A fitted model's guesses for materials that may not exist.

[ML-r2SCAN+rVV10] Rb3TlCl4 [I4/mmm]: predicted band-gap energy = 4.00 eV
[ML-r2SCAN with HSE06's shift] amorphous 75.1SnO2·10.5Ga2O3·7.7HfO2·6.6SiO2 (remark: a learned potential made the glass; this method failed a lab check): predicted Tauc gap = 2.66 eV
[ML-HSE06 + SOC] junction between Ge1−xSnx (x = 0.03125) and Si1−xGex (x = 0.03125) grown on Si0.5Ge0.5(001) (remark: this method failed a lab check): Ev(Ge0.96875Sn0.03125) - Ev(Si0.96875Ge0.03125) = 0.85 eV
[ML-r2SCAN with HSE06 band edges] CdSiAs2 [I-42d], In(Cd), in the growth that favours it most (remark: further charges may be stable): formation energy with the Fermi level at midgap = 0.34 eV
[ML-r2SCAN+rVV10] monolayer BiOBr on Ru(0001): unrelaxed W_sep = 0.61 J/m^2
[an ML model of a learned potential] amorphous Si0.82Ta0.18O1.202N0.592: mass density = 3.61 g/cm^3
[ML-r2SCAN meta-GGA] Ru2P/N-terminated diamond(001): interface energy E_int = 3.59 J/m^2
[ML-r2SCAN meta-GGA] V5PtC2 [Immm]: predicted band-gap energy = 0.00 eV
[ML-r2SCAN meta-GGA] Ta4ReSi2As [I4/mcm]: predicted band-gap energy = 0.00 eV
[ML-r2SCAN meta-GGA] Rh2In3 [P21/m], (101)-oriented surface: surface energy per unit area = 1.04 J/m^2
[ML-r2SCAN meta-GGA] TiGe2O4 [Cmcm]: ΔHf = -1.97 eV per atom
[ML-DD-RSH-CAM] Se15H13F [Cc], Vac(Se) (remark: further charges may be stable): E(0/-1) - E_VBM = 2.72 eV